Machine-learning estimates, not calculations

| Compound | Theory | Remark | Work of separation [J/m^2] |
|---|---|---|---|
| L12 VRh3 (100)/spinel MgIn2S4 (100) interface | estimated r2SCAN+rVV10 | this method failed a lab check: work of separation | 2.42 |
| fcc Al (110)/rhombohedral RbHoO2 (10-14) interface | estimated r2SCAN+rVV10 | this method failed a lab check: work of separation | 0.85 |